Surrogate-model predictions

Tl(0001) on RuB2(210) (ruthenium diboride structure) | ML-predicted r2SCAN+rVV10 (remark: this method has passed no lab check, and failed one on pairs that react) | work of separation 1.56 J/m²
Fd-3m SrPd2(110) on P6/mmm YB2(10-11) | ML-predicted r2SCAN+rVV10 | work of separation 2.52 J/m²
cubic Ag(111)/tetragonal Ca₂ZnN₂(001) interface | ML-predicted r2SCAN+rVV10 (remark: this method failed a lab check: work of separation) | work of separation 0.89 J/m²
P6222 NbGe2(10-10) on Fd-3m ScNi2(110) | ML-predicted r2SCAN+rVV10 | work of separation 4.15 J/m²
tetragonal PtS(001)/cubic SrTe(100) interface | ML-predicted r2SCAN+rVV10 | work of separation 0.39 J/m²
hexagonal Ru(10-10)/rhombohedral CaSnF₆(01-12) interface | ML-predicted r2SCAN+rVV10 (remark: this method failed a lab check: work of separation) | work of separation 0.73 J/m²
cubic TmMg(100)/trigonal Tm₂O₂S(0001) interface | ML-predicted r2SCAN+rVV10 (remark: this method failed a lab check: work of separation) | work of separation 2.27 J/m²
cubic TmTl(111)/cubic PtIn₂(110) interface | ML-predicted r2SCAN+rVV10 | work of separation 2.15 J/m²
P42/mnm CoGa3(001) on P-3m1 Zr5Te6(10-11) | ML-predicted r2SCAN+rVV10 | work of separation 1.67 J/m²
orthorhombic PdSi(101)/tetragonal Hf₂Si(101) interface | ML-predicted r2SCAN+rVV10 | work of separation 3.21 J/m²
orthorhombic NiB(010)/rhombohedral CuRhO₂(01-12) interface | ML-predicted r2SCAN+rVV10 (remark: this method failed a lab check: work of separation) | work of separation 2.48 J/m²
hexagonal Lu(0001)/orthorhombic Y₃Ge₄(001) interface | ML-predicted r2SCAN+rVV10 | work of separation 2.39 J/m²